formula, symmetry, functional, lowest bare plasma energy over all polarisations [eV]
LiMg4S3, P4/mmm, ML-r²SCAN, 1.60